Right, the ML-estimated band gap of Ge₀.₈Sn₀.₂S is 1.45 eV.
Right, the ML-estimated band gap of Ca3Ta2O8 is 4.66 eV.
Right, the ML-estimated band gap of Cs2 P2 Pt1 Se6 is 1.58 eV.
Right, the ML-estimated band gap of GaAs0.37Sb0.63 is 0.45 eV.
Right, the ML-estimated band gap of Sc₀.₃In₁.₇MnNiO₆ is 1.75 eV.
Right, the ML-estimated band gap of AgGa₀.₈₈In₀.₁₂S₂ is 2.66 eV.
Right, the ML-estimated band gap of Ca1 Cu2 Ge1 S4 is 2.99 eV.
Right, the ML-estimated band gap of Li1 Se2 Tb1 is 2.46 eV.
Right, the ML-estimated band gap of Eu1 Ga2 K1 S5 is 2.10 eV.
Right, the ML-estimated band gap of Ba₀.₉Sr₀.₁HfN₂ is 2.21 eV.
Right, the ML-estimated band gap of Cr3 Dy2 Nb1 O12 Sr2 is 2.93 eV.
Right, the ML-estimated band gap of Al2 Si1 Te3 is 1.63 eV.
Right, the ML-estimated band gap of Li2S2CuO8 is 3.59 eV.
Right, the ML-estimated band gap of Ni1 O3 Zr1 is 3.27 eV.
Right, the ML-estimated band gap of Hg₀.₉₇₅Zn₀.₀₂₅S [P6₃mc, hexagonal] is 1.56 eV.
Right, the ML-estimated band gap of Al0.4Ga0.6As is 1.96 eV.